Surrogate-model predictions for real and hypothetical materials (not first-principles results):

Task: estimate the ML-DFT (r2SCAN) result for Al6Ge4O15 [R3].
Answer: bulk modulus B 144 GPa

Q: What does ML-hybrid DFT (HSE06) give for the (11-26) face of Cu2GaAlO4 [R-3] (from the bulk band edges)?
A: The ionization energy is 5.7 eV.

Task: estimate the ML-DFT (r2SCAN) result for Sr12Al9Ga2Ag14 [P-4m2].
Answer: predicted energy band gap 0.0 eV

Q: What does ML-hybrid DFT (HSE06) give for amorphous Si50La40Ta10 oxynitride with 33% N (remark: a learned potential made the glass)?
A: The predicted gap with tail states is 4.0 eV.